amorphous Mn-W-B (29 at.% W and 29 at.% B, balance Mn)
functional: ML-DFT-r2SCAN
remark: a learned potential made the glass
formation energy: 0.1 eV per atom

amorphous hafnium zirconium lutetium titanium oxide (Zr/(Hf+Zr+Lu+Ti) = 0.28, Lu/(Hf+Zr+Lu+Ti) = 0.13, Ti/(Hf+Zr+Lu+Ti) = 0.08)
functional: ML-r²SCAN+rVV10
remark: a learned potential made the glass
formation energy: -3.7 eV per atom